Approximate values: calculated results with some random noise added.

In this work, the dopant segregation energy referenced to the bulk for S replacing Si in atomic layer 4 of the interface between amorphous Ti₀.₅₀(Si,Ge)0.50 and Si₀.₅Ge₀.₅ (site 1, coordinated to 2 Ge and 2 Si, wide sample 5) at the approximate HSE06+SOC level is about -1.22 eV.
In the approximate r2SCAN+rVV10 with HSE06 band edges description of a tetragonal NbTe₄ (100) contact to tetragonal AlInAs₂ (100) [zincblende (110)] (remark: this method failed a lab check: a barrier's change between two metals on one substrate), the electron injection barrier is 1.0 eV.
Based on approximate r2SCAN with HSE06 band edges, the hole injection barrier for a-HfO₂ covered by crystalline Ni, with 4.5 O/nm² at the interface (remark: a learned potential made the glass; doubtful) is estimated at about 2.07 eV.
Within the approximate HSE06 approximation, the max. E_TS over solute jumps for oxygen-vacancy-assisted migration of oxygen-site fluorine in polar orthorhombic hafnium oxide (charge state +1) (remark: At the highest saddle the closed shell isn't the lowest electronic state; If the spin changes on the way, to 2 unpaired electrons, the barrier in r2SCAN could be as low as 2.42 eV; If the spin changes on the way, to 2 unpaired electrons, the barrier in HSE06 could be as low as 2.57 eV; In r2SCAN, in the smaller cell, this record's own spin lies at only 1.73 eV at the highest saddle of the path with 2 unpaired electrons) takes the value about 2.42 eV.
